Estimated by a model fitted to DFT

{"compound": "Pm-3m Cu3Au(110) on Pnma ScAlO3(001)", "method": "surrogate r2SCAN+rVV10", "remark": "this method failed a lab check: work of separation", "work of separation [J/m²]": 1.42}
{"compound": "C49 zirconium disilicide (010)/orthorhombic silicon diselenide (010) junction", "method": "surrogate r2SCAN+rVV10", "remark": "this method failed a lab check: work of separation", "work of separation [J/m²]": 1.28}
{"compound": "tetragonal tantalum dioxide (100)/inverse perovskite Ti3InN (111) junction", "method": "surrogate r2SCAN+rVV10", "work of separation [J/m²]": 2.94}
{"compound": "antimony (0001) bonded to molybdenum disilicide (101) (molybdenum disilicide type)", "method": "surrogate r2SCAN+rVV10", "remark": "this method has passed no lab check, and failed one on pairs that react", "work of separation [J/m²]": 1.2}
{"compound": "R-3 Pd20Te7(11-20) on I4/mcm Ta2Ni(211)", "method": "surrogate r2SCAN+rVV10", "work of separation [J/m²]": 4.16}
{"compound": "cubic VFeSb (110)/monoclinic lead sesquioxide (10-1) junction", "method": "surrogate r2SCAN+rVV10", "work of separation [J/m²]": 3.58}
{"compound": "tetragonal Zr5Te4 (110)/rhombohedral strontium cyanamide (01-12) junction", "method": "surrogate r2SCAN+rVV10", "remark": "this method failed a lab check: work of separation", "work of separation [J/m²]": 0.78}
{"compound": "rhombohedral B13C2 (01-12)/chalcopyrite magnesium germanium phosphide (100) junction", "method": "surrogate r2SCAN+rVV10", "remark": "this method failed a lab check: work of separation", "work of separation [J/m²]": 2.51}
{"compound": "face-centered cubic silver (111)/monoclinic strontium dialuminate (001) junction", "method": "surrogate r2SCAN+rVV10", "remark": "this method failed a lab check: work of separation", "work of separation [J/m²]": 1.01}
{"compound": "F-43m ScPdSb(100) on Pm-3m CsBr(100)", "method": "surrogate r2SCAN+rVV10", "work of separation [J/m²]": 0.68}
{"compound": "orthorhombic scandium digermanide (021)/cubic copper(I) bromide (110) junction", "method": "surrogate r2SCAN+rVV10", "remark": "this method failed a lab check: work of separation", "work of separation [J/m²]": 1.16}
{"compound": "cubic scandium trialuminide (111)/CsCl-type YAg (110) junction", "method": "surrogate r2SCAN+rVV10", "work of separation [J/m²]": 2.27}